Rough figures, taken from calculations and perturbed at random.

Evaluating the dopant segregation energy referenced to the bulk for P substituting for Si in plane 5 (site 1, 4 Si neighbors) at the a-Hf$_{0.50}$Si$_{0.50}$/Si interface, sample 2 with approximate r²SCAN (VASP, relaxed, force limit: 0.01, k points: 4, spin orbit: False) gives -0.25 eV.
The approximate DFT-r2SCAN (1−/0) defect level above the top of the valence band for the silicon-fluorine pair (Si$_\text{Hf}$–F$_\text{O}$) in zircon-type HfSiO$_{4}$ is 4.3 eV.
For a system consisting of C on O's site in hexagonal La2O3 (P-3m1) (remark: the host may rearrange around C_O(+2)), the approximate PBE0 metastable (1+/2+) defect level above the top of the valence band is about 3.3 eV.
Approximate r²SCAN with HSE06 band edges | a LaS/SiGe(001) Schottky junction (remark: this method failed its lab check) | p-type SBH | 0.81 eV
